Estimated by a model fitted to DFT

Ba₂PCl(01-12)/trigonal La₂O₃(01-11) interface; estimated r²SCAN+rVV10; ideal work of separation (W_sep) 0.3 J/m2
TiRu(110)/Ba₂OTe(001) interface; estimated r²SCAN+rVV10 (remark: this method failed a lab check: work of separation); ideal work of separation (W_sep) 1 J/m2
CaF₂(111)/RuAl₂(111) interface; estimated r²SCAN+rVV10; ideal work of separation (W_sep) 0.6 J/m2
Cr₅B₃(101)/SrCu₂O₂(101) interface; estimated r²SCAN+rVV10 (remark: this method failed a lab check: work of separation); ideal work of separation (W_sep) 2.5 J/m2